A fitted model's guesses for materials that may not exist:

Q: What does ML-DFT (r2SCAN) give for AgBiS2 [P3m1]?
A: The mean electron mass is 0.30 m_e.